Surrogate-model predictions

crystal, theory, remark, W_sep [J m⁻²]
R-3m RbLaS2(10-14) on F-43m CdS(110), ML-r2SCAN+rVV10, -, 0.67
Pm-3m LaPb3(100) on Pca21 ZrO2(100), ML-r2SCAN+rVV10, this method failed a lab check: work of separation, 1.31
Cmcm ScSi(010) on P4/mbm Mo3B2(100), ML-r2SCAN+rVV10, -, 3.12
Fm-3m LaH2(111) on I4/mmm Ca4As2O(101), ML-r2SCAN+rVV10, this method failed a lab check: work of separation, 0.96
P-3m1 Ag2F(10-10) with a P6/mmm TaB2(10-11) overlayer, ML-r2SCAN+rVV10, -, 1.94
F-43m GaSb(100) with an Amm2 BaTiO3(100) overlayer, ML-r2SCAN+rVV10, -, 0.85
Fm-3m SrS(100) with an I41/amd Sn(100) overlayer, ML-r2SCAN+rVV10, this method failed a lab check: work of separation, 0.47
P4/nmm Ta2Se(001) with an Im-3m Fe(111) overlayer, ML-r2SCAN+rVV10, -, 1.57
R3m GeTe(11-20) with a C2/c LiTa3O8(110) overlayer, ML-r2SCAN+rVV10, -, 0.43
P4/mmm TiAlN2(001) [rock salt (100)] with a Pnma CoB(110) overlayer, ML-r2SCAN+rVV10, -, 3.31
Pnma Ru2Si(010) on Fd-3m C(100), ML-r2SCAN+rVV10, this method failed a lab check: work of separation, 4.4
Pm-3m BaSnO3(110) with a Pa-3 CuS2(110) overlayer, ML-r2SCAN+rVV10, this method failed a lab check: work of separation, 1.44
Au(111)–Ta2B(101) interface, ML-r2SCAN+rVV10, "this method has passed no lab check, and failed one on pairs that react", 3.52
CuZn(110)–Y2Si2O7(110) interface, ML-r2SCAN+rVV10, this method failed a lab check: a work of adhesion's change between two substrates, 0.85
Pnnm RuSb2(110) with a R-3m CuRhO2(10-14) overlayer, ML-r2SCAN+rVV10, -, 1.83
P-43m Cu3NbSe4(100) with a Pnma SrNbO3(010) overlayer, ML-r2SCAN+rVV10, this method failed a lab check: work of separation, 1.54
Cmc21 Zn2PN3(100) with an I4/mmm NbPd3(112) overlayer, ML-r2SCAN+rVV10, this method failed a lab check: work of separation, 2.28
P63/mmc Er(10-10) with a P42/mnm TaO2(110) overlayer, ML-r2SCAN+rVV10, -, 3.51
C2/m Ga2O3(100) with an Im-3m Li(110) overlayer, ML-r2SCAN+rVV10, this method failed a lab check: work of separation, 1.35
RuAl(110) on B-ended ScB2(0001) (aluminium diboride structure), ML-r2SCAN+rVV10, "this method has passed no lab check, and failed one on pairs that react", 5.12
P-3m1 La2O3(0001) with an Im-3m Fe(111) overlayer, ML-r2SCAN+rVV10, this method failed a lab check: work of separation, 1.96
R-3m RbHoS2(10-14) on Pnma Ca2SiO4(010), ML-r2SCAN+rVV10, -, 0.9
Im-3m Li(110) with a P63/mmc Ti(10-11) overlayer, ML-r2SCAN+rVV10, -, 1.91
P63/mmc Nb2AlC(10-10) on Ibam V6Si5(011), ML-r2SCAN+rVV10, -, 2.77
Fddd Sc2Te3(001) with a Pm-3m YB6(110) overlayer, ML-r2SCAN+rVV10, this method failed a lab check: work of separation, 1.48
K(110) on LaGaO3(010) (orthorhombic perovskite structure), ML-r2SCAN+rVV10, this method failed a lab check: a work of adhesion's change between two substrates, 1.69
F-43m AlAs(100) on Cmcm Sr3Sn2O7(100), ML-r2SCAN+rVV10, -, 1.5
P63/mmc Co(10-10) with a P4/mmm NbRu(101) overlayer, ML-r2SCAN+rVV10, -, 4.67
P63/mmc CuScO2(11-20) with a Cmcm Pd3Te2(010) overlayer, ML-r2SCAN+rVV10, this method failed a lab check: work of separation, 0.94
P4/nmm Ba2OTe(001) with a R-3m RbLuSe2(0001) overlayer, ML-r2SCAN+rVV10, -, 0.15
Pnma Cr3C2(001) with an I4/mcm Co2B(101) overlayer, ML-r2SCAN+rVV10, -, 4.75
P63/mmc Co(10-10) with a P63/mmc Sr(10-11) overlayer, ML-r2SCAN+rVV10, -, 2.51